The numbers that follow are not calculations or measurements: all are machine-learned estimates of what the specified method would give. Some random noise has been added.

The ML-r2SCAN segregation energy (final minus initial energy as the dopant leaves the semiconductor interior for the best interface site) for Hf at an interstitial site in the interfacial region of Pd2Ge/Ge(111) (remark: an idealized interface) is -3.46 eV.
Result for substitutional Ge on the Si site in the interfacial region of La/Si(110) (remark: an idealized interface), ML-r2SCAN level, segregation energy per dopant atom: -0.2 eV.
According to ML-HSE06, the complex binding energy (sum of the two neutral formation energies minus that of the neutral pair) for a single Ti atom replacing B as a nearest neighbour of the H-on-N substitution in cubic BN equals about 4.7 eV.
Here the interfacial work of separation for the Rh(111)/rock salt-type LiF(001) interface after the addition of O at an areal density of 8.1 nm^-2 (remark: not checked against measurements) is given by ML-r2SCAN as about 0.0 J/m2.
